Surrogate-model predictions

ML-estimated HSE06 gives one Te atom in place of a host C atom paired with S on the C sublattice at nearest-neighbour distance in diamond a neutral-state association energy of 2.71 eV.